Estimated by a model fitted to DFT

Within ML-HSE06 hybrid DFT, a complex of an interstitial vanadium atom and an interstitial Na atom in Si is found to have an E_b for E_F at the VBM (isolated defects minus complex) of -0.5 eV. Mg on Si's site next to N on O's site in Si2N2O in Cmc21 was studied in surrogate HSE06 (remark: shallow levels aren't counted), where its transition level above valence band (+2/+1) equals 1 eV. A complex of P substituting for Hf and an extra Cu atom between lattice sites at nearest-neighbour separation in monoclinic HfO2 was studied in estimated HSE06 (remark: shallow levels aren't counted), where its E(+3/+2) − E_VBM equals 2.15 eV. Interstitial Be and an interstitial F atom on neighbouring sites in monoclinic ZrO2 was studied in ML-HSE06, where its binding energy (positive if they attract) (Be_i(+2) + F_i(0) → Be_i–F_i(+2)) equals 0.3 eV. A single P atom replacing N and a single B atom replacing Si side by side in β-Si3N4 in P63/m was studied in ML-estimated HSE06 (remark: shallow levels aren't counted), where its +3/+2 charge-state transition energy above the VBM equals 0.13 eV. Within estimated HSE06, Nb at a site normally held by Si and one Al atom in place of a host Si atom side by side in α-quartz SiO2 (remark: shallow levels aren't counted) is found to have a transition level for 0/-1 relative to the VBM of 5.65 eV. Ge in place of one Sr atom next to a Ti vacancy in tetragonal SrTiO3 in I4/mcm was studied in estimated HSE06 (remark: shallow levels aren't counted), where its ε(+2/-2) referenced to the valence band edge equals 1.12 eV. Within ML-estimated HSE06, Al on Hf's site next to In on Zr's site in HfZrO4 in Pc (an ordered alloy) is found to have an energy gain upon Al_Hf(-1) + In_Zr(-1) → Al_Hf–In_Zr(-2) of 0.04 eV. The 1NN complex of Na at a site normally held by Mo with P at a site normally held by S in bulk 2H-MoS2 was studied in ML-HSE06, where its energy gain upon Na_Mo(-1) + P_S(-1) → Na_Mo–P_S(-2) equals 0.36 eV. Interstitial C next to interstitial Li in bulk hexagonal BN was studied in ML-HSE06 (remark: shallow levels aren't counted), where its E(+2/+1) − E_VBM equals 0.38 eV. Within ML-estimated HSE06, Cu on Ga's site next to interstitial Cr in zinc-blende GaP in F-43m is found to have a binding energy with pair and constituents neutral of 2.74 eV. The Ni interstitial [0] in β-Ga2O3 was studied in surrogate r2SCAN, where its hopping barrier for long-range diffusion equals 0.36 eV. Germanium in place of one carbon atom beside a Bi_C substitution in 4H-SiC was studied in ML-estimated HSE06 (remark: shallow levels aren't counted), where its thermodynamic +2/+1 level above the valence band equals 0.4 eV. Within ML-estimated HSE06, Sr_Ga with a neighbouring V_Ga with charge -4 in zinc-blende GaAs is found to have an energy barrier for diffusion (excluding formation) of 2.39 eV. The -2 state of the C_Ga-V_Ga pair in zinc-blende GaSb was studied in surrogate HSE06, where its activation energy for migration equals 2.23 eV. Within surrogate HSE06, the Ti_Al-W_Al pair in wurtzite AlN is found to have a binding energy at E_F = mid-gap of -0.36 eV.